# A fitted model's guesses for real and hypothetical materials

When AuZn2TaS4 (No. 121) is calculated with ML-r²SCAN, the elastic constant (C11) is 92 GPa.
When Ca2RhPd (No. 123) is calculated with ML-r²SCAN, the elastic constant (C11) is 103 GPa.
When SrLa2Au2 (P4/mbm) is calculated with ML-r²SCAN, the elastic constant (C11) is 62 GPa.
We ran ML-r²SCAN on K2Zn4Ga3Si (P-4m2) and found that its elastic constant (C11) is 82 GPa.
We ran ML-r²SCAN on Fe2Ca5 (R-3m) and found that its elastic constant (C11) is 44 GPa.
We ran ML-r²SCAN on Ti2ZnW5 (No. 55) and found that its elastic constant (C11) is 350 GPa.
When LaZr3Zn4BPt2 (I4/mmm) is calculated with ML-r²SCAN, the elastic constant (C11) is 187 GPa.
We ran ML-r²SCAN on Pd6InZr (P4/mmm) and found that its elastic constant (C11) is 230 GPa.
When Sr5SiAs2 (No. 62) is calculated with ML-r²SCAN+rVV10, the elastic constant (C11) is 63 GPa.
When Sc5MnNb2AlS8 (I4/m) is calculated with ML-r²SCAN+rVV10, the elastic constant (C11) is 174 GPa.
We ran ML-r²SCAN on Ca2MnIr3 (No. 26) and found that its elastic constant (C11) is 195 GPa.
We ran ML-r²SCAN on NiV15Si8O56 (No. 146) and found that its elastic constant (C11) is 107 GPa.
When La5Pd2Sn (No. 140) is calculated with ML-r²SCAN, the elastic constant (C11) is 66 GPa.
We ran ML-r²SCAN on FrGaUO2(PO4)2 (No. 2) and found that its elastic constant (C11) is 59 GPa.
When La2Co2GaC (No. 71) is calculated with ML-r²SCAN, the elastic constant (C11) is 167 GPa.
When Zn2FeNi3B3 (No. 62) is calculated with ML-r²SCAN, the elastic constant (C11) is 340 GPa.
When Zr3CuP3Pd4Ru4 (No. 87) is calculated with ML-r²SCAN, the elastic constant (C11) is 293 GPa.
When Sc3Si2TeSe2 (No. 11) is calculated with ML-r²SCAN, the elastic constant (C11) is 132 GPa.
When Ba2PtAl3 (No. 25) is calculated with ML-r²SCAN, the elastic constant (C11) is 69 GPa.
We ran ML-r²SCAN on Li2W2O7 (No. 64) and found that its elastic constant (C11) is 116 GPa.
We ran ML-r²SCAN on Tm3In6Fe3Si2Bi4 (P-3m1) and found that its elastic constant (C11) is 102 GPa.
We ran ML-r²SCAN+rVV10 on Si13Ge13H44O2 (P1) and found that its elastic constant (C11) is 23 GPa.
We ran ML-r²SCAN on Rh7InGe2 (No. 21) and found that its elastic constant (C11) is 305 GPa.
When Y3PS3 (No. 12) is calculated with ML-r²SCAN, the elastic constant (C11) is 114 GPa.